Q: What does ML-r²SCAN+rVV10 with HSE06 band edges give for Al(100)/SrF2(111) (remark: this method failed a lab check)?
A: The electron Schottky barrier is 2.52 eV.

Q: What does ML-r²SCAN+rVV10 with HSE06 band edges give for Pmmn CuTe(001) on Fm-3m Na2O(111) (remark: this method failed a lab check)?
A: The electron Schottky barrier is 2.76 eV.

Task: estimate the ML-r²SCAN+rVV10 with HSE06 band edges result for Ti3AlN(100)/BaSe(100) (remark: this method failed a lab check).
Answer: electron Schottky barrier 0.24 eV

Q: What does ML-r²SCAN+rVV10 with HSE06 band edges give for P-3m1 Zr5Te6(11-20) on P-1 CaGe2O5(10-1) (remark: this method failed a lab check)?
A: The electron Schottky barrier is 0.83 eV.

Q: What does ML-r²SCAN+rVV10 with HSE06 band edges give for ThIr5(0001)/BaO2(001) (remark: this method failed a lab check)?
A: The electron Schottky barrier is 2.31 eV.

Task: estimate the ML-r²SCAN+rVV10 with HSE06 band edges result for NiB(010)/PdS(101) (remark: this method failed a lab check).
Answer: electron Schottky barrier -0.04 eV

Q: What does ML-r²SCAN+rVV10 with HSE06 band edges give for Sr(0001)/K3P(0001) (remark: this method failed a lab check)?
A: The electron Schottky barrier is -0.04 eV.

Q: What does ML-r²SCAN+rVV10 with HSE06 band edges give for P21/m TaSe3(10-1) on Pmn21 Cu3PSe4(110) (remark: this method failed a lab check)?
A: The electron Schottky barrier is 0.77 eV.

Task: estimate the ML-r²SCAN+rVV10 with HSE06 band edges result for P63/mmc Ti2AlN(0001) on Cmce BaSiN2(010) (remark: this method failed a lab check).
Answer: electron Schottky barrier 3.81 eV

Q: What does ML-r²SCAN+rVV10 with HSE06 band edges give for NiSi(111)/GeS2(001) (remark: this method failed a lab check)?
A: The electron Schottky barrier is 1.46 eV.

Task: estimate the ML-r²SCAN+rVV10 with HSE06 band edges result for Ag(111)/CaZn2As2(10-11) (remark: this method failed a lab check).
Answer: electron Schottky barrier 0.86 eV

Q: What does ML-r²SCAN+rVV10 with HSE06 band edges give for Fm-3m Al(100) on Cmce Ba2PdF6(100) (remark: this method failed a lab check)?
A: The electron Schottky barrier is 1.04 eV.

Q: What does ML-r²SCAN+rVV10 with HSE06 band edges give for Pt(100)/Sc4C3(100) (remark: this method failed a lab check)?
A: The electron Schottky barrier is 0.96 eV.

Task: estimate the ML-r²SCAN+rVV10 with HSE06 band edges result for BaNb7O9(001)/monoclinic Ga2O3(100) (remark: this method failed a lab check).
Answer: electron Schottky barrier 0.11 eV

Q: What does ML-r²SCAN+rVV10 with HSE06 band edges give for I4/mmm Y2BiO2(103) on P-62m SrAs(10-10) (remark: this method failed a lab check)?
A: The electron Schottky barrier is 0.13 eV.

Q: What does ML-r²SCAN+rVV10 with HSE06 band edges give for Au(110)/ZnF2(110), fit 3 (remark: this method failed a lab check)?
A: The electron Schottky barrier is 1.40 eV.